Neural-network predictions for known or invented materials (not calculations)

Q: What does ML-r2SCAN+rVV10 with HSE06 band edges give for Si on P's site in In4AsP3 (P-43m) (in the growth that favours it most) (remark: further charges may be stable)?
A: The formation energy with the Fermi level at midgap is 0.99 eV.

Q: What does ML-r2SCAN with HSE06 band edges give for a Ni<sub>3</sub>B contact on SiGe(100) (remark: this method failed a lab check)?
A: The Schottky barrier Φ<sub>n</sub> is 0.69 eV.

Task: estimate the ML-DFT-r2SCAN result for Cr<sub>2</sub>CaCuO<sub>8</sub> (No. 148) (remark: without LO-TO splitting).
Answer: highest-frequency Γ mode without LO–TO splitting 980 cm⁻¹

Task: estimate the ML-r2SCAN+rVV10 result for a-Nb<sub>0.49</sub>La<sub>0.32</sub>Bi<sub>0.14</sub>Zn<sub>0.05</sub>O<sub>1.965</sub> (remark: a learned potential made the glass).
Answer: E-modulus 72 GPa

Task: estimate the ML-r2SCAN with HSE06 band edges result for an Au<sub>2</sub>Pb contact on AlSb(001) (remark: this method failed a lab check).
Answer: Schottky barrier Φ<sub>n</sub> 1.06 eV

Task: estimate the ML model of a dielectric-dependent hybrid + spin-orbit coupling result for the β-Al<sub>0.5</sub>In<sub>0.25</sub>Ga<sub>1.25</sub>O<sub>3</sub>–β-AlIn<sub>x</sub>Ga<sub>1−x</sub>O<sub>3</sub> (x = 0.5) heterointerface (substrate: β-Ga<sub>2</sub>O<sub>3</sub>(010)) (remark: this method failed a lab check).
Answer: conduction band lineup (β-AlIn<sub>0.5</sub>Ga<sub>0.5</sub>O<sub>3</sub> measured from β-Al<sub>0.5</sub>In<sub>0.25</sub>Ga<sub>1.25</sub>O<sub>3</sub>) -0.19 eV

Q: What does ML-r2SCAN+rVV10 give for the tetragonal ThOTe(001)/full-Heusler Co<sub>2</sub>MnAl(110) interface, coincidence cell 3 (remark: this method failed a lab check)?
A: The work of separation is 1.37 J/m^2.

Task: estimate the ML-DFT-r2SCAN result for IrGaInO<sub>6</sub> (No. 163).
Answer: ΔH<sub>f</sub> -1.35 eV per atom

Task: estimate the ML-r2SCAN+rVV10 result for ordered MgTe<sub>0.5</sub>Se<sub>0.5</sub> (No. 115).
Answer: average linear thermal expansion coefficient at 300 K 5.3 ppm/°C

Q: What does ML-DFT-HSE06 give for CsB<sub>3</sub>H<sub>8</sub> (caesium octahydrotriborate) (No. 11)?
A: The ε<sub>inf</sub> is 2.42.

Q: What does ML-r2SCAN+D3 give for a-S<sub>62</sub>Sb<sub>12</sub>Te<sub>26</sub> (remark: a learned potential made the glass)?
A: The estimated E<sub>gap</sub> (excl. tail states) is 1.16 eV.

Task: estimate the ML-r2SCANh result for Ta<sub>4</sub>Ba<sub>5</sub>O<sub>15</sub> (No. 164).
Answer: static dielectric constant 40.4

Task: estimate the ML-r2SCAN+rVV10 result for VRb<sub>3</sub>Se<sub>4</sub> (No. 217) (remark: without LO-TO splitting).
Answer: highest-frequency Γ mode without LO–TO splitting 366 cm⁻¹

Task: estimate the ML-r2SCAN+rVV10 with HSE06 band edges result for P63/mmc Lu(0001) on P21/m V2O5(001) (remark: this method failed a lab check).
Answer: Schottky barrier Φ<sub>n</sub> 0.29 eV

Q: What does ML-r2SCAN+rVV10 with HSE06 band edges give for Va<sub>Se</sub> in Al<sub>7</sub>Mg<sub>2</sub>Se<sub>3</sub>S<sub>8</sub> (No. 2) (remark: further charges may be stable)?
A: The charge-state transition level (0/−1) referenced to the VBM is 1.83 eV.

Q: What does ML-r2SCAN+rVV10 with HSE06 band edges give for Rh(111) on Ga2O3(100) (β-gallia structure)?
A: The Schottky barrier Φ<sub>n</sub> is 0.79 eV.